Surrogate-model predictions

## film of cementite-type Cr3C(010) on orthorhombic Ag3Sn(100)
surrogate r2SCAN+rVV10 results
ideal work of separation (W_sep): 3.38 J/m2

## film of rhombohedral B6As(0001) on hexagonal WSe2(0001)
surrogate r2SCAN+rVV10 results
ideal work of separation (W_sep): 0.55 J/m2

## Pt(111) on top of MoO3(100)
surrogate r2SCAN+rVV10 results
remark: this method failed a lab check: a work of adhesion's change between two substrates
separation work: 0.67 J/m2

## CuAu(101) on top of RuO2(110)
surrogate r2SCAN+rVV10 results
remark: this method has passed no lab check, and failed one on pairs that react
separation work: 1.52 J/m2

## Fm-3m RbF(100) on Fm-3m CdF2(111)
surrogate r2SCAN+rVV10 results
ideal work of separation (W_sep): 0.27 J/m2

## Ba(110) on top of Li3PO4(010)
surrogate r2SCAN+rVV10 results
remark: this method failed a lab check: a work of adhesion's change between two substrates
separation work: 0.48 J/m2

## film of hcp Er(0001) on bcc Na(111)
surrogate r2SCAN+rVV10 results
ideal work of separation (W_sep): 1 J/m2

## film of rhombohedral Bi4Se3(0001) on bcc Mo(111)
surrogate r2SCAN+rVV10 results
ideal work of separation (W_sep): 2.15 J/m2

## Pmc21 InGaN2(100) [wurtzite (11-20)] on P-43m Cu3TaSe4(100)
surrogate r2SCAN+rVV10 results
ideal work of separation (W_sep): 1.19 J/m2

## film of β-Mn-type Mo3Al2C(110) on rhombohedral SrZrN2(10-14)
surrogate r2SCAN+rVV10 results
remark: this method failed a lab check: work of separation
ideal work of separation (W_sep): 1.88 J/m2

## Pm-3n Mo3Ge(111) on P63/mmc Zn(0001)
surrogate r2SCAN+rVV10 results
ideal work of separation (W_sep): 3.26 J/m2

## RuAl(110) on top of B-terminated ScB2(11−21)
surrogate r2SCAN+rVV10 results
remark: this method has passed no lab check, and failed one on pairs that react
separation work: 4.19 J/m2